Surrogate-model predictions

ML-predicted HSE06 gives a Be_La substitution next to sulfur on the oxygen site in A-La2O3 (remark: shallow levels aren't counted) a transition level above valence band (+3/+1) of 2.04 eV.
ML-HSE06 gives lithium substituting for silicon paired with substitutional magnesium on the silicon sublattice in 4H-SiC a defect-pair binding energy for Li_Si(-1) + Mg_Si(-2) → Li_Si–Mg_Si(-3) of -0.59 eV.
surrogate HSE06 predicts that the B_Al-Sn_Al pair in θ-Al2O3 has an energy lowering upon pairing, B_Al(+1) + Sn_Al(+1) → B_Al–Sn_Al(+2) of -0.35 eV.
estimated HSE06 predicts that a complex of an O vacancy and a Fe atom at an interstitial site in rock-salt MgO (remark: shallow levels aren't counted) has a transition level above valence band (+4/+3) of 1.45 eV.
estimated HSE06 gives Mo on Hf's site next to interstitial Cu in monoclinic HfO2 [P21/c] a binding energy of the +1 complex of 0.34 eV.
surrogate HSE06 predicts that a single Nb atom replacing Mo and the S monovacancy side by side in molybdenite (MoS2) [P63/mmc] has a binding energy (attraction positive) for Nb_Mo(-1) + v_S(0) → Nb_Mo–v_S(-1) of 0.06 eV.
ML-HSE06 predicts that a single As atom replacing O paired with the As-on-O substitution at nearest-neighbour distance in bixbyite In2O3 (remark: shallow levels aren't counted) has a transition level above valence band (+2/0) of 2.09 eV.
surrogate HSE06 gives Sb replacing a Si atom next to a Cu atom at an interstitial site in diamond cubic Si a binding energy (positive if they attract) (between neutral defects) of 0.25 eV.